- Co2DySi2 (space group I4/mmm, tetragonal): ML-r²SCAN Drude plasma energy ħΩ_p 4.0 eV
- AuCrS2 (space group R-3m): ML-HSE electronic dielectric constant 8
- Fdd2 Ba3P4 (100) covered by Fm-3m Cs2PtCl6 (100): ML-r²SCAN+rVV10 (remark: this method failed a lab check) work of separation 0.3 J/m²
- amorphous 84.4SiO2-15.6Al2O3 (mol%): ML-r²SCAN (remark: a learned potential made the glass) energy of formation per atom -2.9 eV atom⁻¹
- a-Si29Zr32Se39: ML-r²SCAN+rVV10 (remark: a learned potential made the glass) ΔE_form -0.8 eV atom⁻¹
- a-Al0.95Ca0.05O0.211N0.843: ML-r²SCAN (remark: a learned potential made the glass) static relative permittivity 10
- Rh5Te (space group C2/m, monoclinic): ML-r²SCAN shear modulus G 82 GPa
- HFeI4 (space group I-4, tetragonal): ML-r²SCAN+U+rVV10 effective mass of holes 1.9 mₑ